Rough figures, taken from calculations and perturbed at random

[approximate HSE06] α-Al2O3 (space group R-3c), Ti on Al's site next to Zr on Al's site: E_bind (Ti_Al′ + Zr_Al′ ⇌ (Ti_Al-Zr_Al)′′, energy released on pairing) = 0.83 eV
[approximate HSE06] zinc-blende SiGe, Ga-H pair (Ga_Si–H_i), compositionally ordered alloy: ε(0/2-) − Ev = 1.19 eV
[approximate HSE06] zinc-blende InP (space group F-43m), O on P's site next to a vacancy of P (remark: the host may rearrange around O_P–v_P(+2)): E_bind (Fermi energy at the valence band edge, energy released on pairing) = -0.32 eV
[approximate r²SCAN] zircon-type hafnium silicate (space group I41/amd), S hopping between interstitial positions, -2 charge state (remark: In r2SCAN a form with the displaced host atom further from the guest, or the host further rearranged, lies up to 0.7 eV below the lowest compact form): barrier to migration in the [0 0 1] direction = 0.44 eV